Surrogate-model predictions for possibly hypothetical materials

ML-r²SCAN gives orthorhombic Ca(BH$_4$)$_2$ (Pmn2$_1$, #31) an estimated E$_g$ (direct) of 5.67 eV.
ML-HSE06 predicts that rhombohedral Ba$_2$FRh (R-3m, #166) has an estimated E$_g$ (direct) of 1.18 eV.
ML-HSE06 gives trigonal YInAs$_2$ (P3m1, #156) an estimated E$_g$ (direct) of 1.22 eV.
ML-GW (G0W0 from r²SCAN) gives Ba2Cu2SnO2S2 (I4/mmm) an estimated E$_g$ (direct) of 1.59 eV.